Estimated by a model fitted to DFT

PdSi(101) (Pnma)/Mo2N(001) (I41/amd) by ML-r²SCAN+rVV10 → ideal work of separation 2.62 J m-2
YSi(001) (Cmcm)/Ni3Se2(10-11) (R32) by ML-r²SCAN+rVV10 → ideal work of separation 1.8 J m-2
AgMg(110) on top of corundum-type Al2O3(01−12) by ML-r²SCAN+rVV10 (remark: this method failed a lab check: a work of adhesion's change between two substrates) → ideal work of separation 1.19 J m-2
InAs(100) (F-43m)/BiCuS2(001) (Pnma) by ML-r²SCAN+rVV10 → ideal work of separation 0.51 J m-2
Fm-3m YH2(111) on I41/a BaMoO4(101) by ML-r²SCAN+rVV10 (remark: this method failed a lab check: work of separation) → ideal work of separation 0.66 J m-2
TaB(010) (Cmcm)/Nb2B3(111) (Cmcm) by ML-r²SCAN+rVV10 → ideal work of separation 4.62 J m-2
NaBr(100) (Fm-3m)/AgInO2(01-12) (R-3m) by ML-r²SCAN+rVV10 → ideal work of separation 0.5 J m-2
P21/c LaVO4(001) on P213 OsSi(110) by ML-r²SCAN+rVV10 → ideal work of separation 1.16 J m-2
ThN(111) (Fm-3m)/MoSe2(0001) (P63/mmc) by ML-r²SCAN+rVV10 (remark: this method failed a lab check: work of separation) → ideal work of separation 1.45 J m-2
R-3m RbDyO2(10-14) on Fm-3m BaF2(110) by ML-r²SCAN+rVV10 → ideal work of separation 0.61 J m-2
R-3m Ti5Al2C3(0001) on Fm-3m Pd(100) by ML-r²SCAN+rVV10 → ideal work of separation 5.49 J m-2
La(001) on top of Pd2Si(11−21) by ML-r²SCAN+rVV10 (remark: this method has passed no lab check, and failed one on pairs that react) → ideal work of separation 2.77 J m-2